Machine-learning estimates, not calculations

Crystal & Functional & Remark & Result \\
\hline
P4/nmm Ta2Se (001)/P2/c LuTaO4 (11-1) interface & ML-predicted r²SCAN+rVV10 & this method failed a lab check: work of separation & ideal work of separation (W_sep) 0.4 J m⁻² \\
I4/mmm Pt2Si (101)/I41/amd CaCrO4 (101) interface & ML-predicted r²SCAN+rVV10 & this method failed a lab check: work of separation & ideal work of separation (W_sep) 0.6 J m⁻² \\
Pb (001) on an YB2 (10−11) (aluminium diboride structure) substrate & ML-predicted r²SCAN+rVV10 & this method has passed no lab check, and failed one on pairs that react & separation work 1.4 J m⁻² \\
P6/mmm TiB2(10-11) on P4/mmm TaRu(101) & ML-predicted r²SCAN+rVV10 & - & ideal work of separation (W_sep) 4.3 J m⁻² \\